Estimates, from a fitted model

Likewise, Nb<sub>5</sub>O<sub>3</sub> possesses an ML-estimated v_L of 7.0 km/s.
Likewise, FeNbZr possesses an ML-estimated v_L of 4.25 km/s.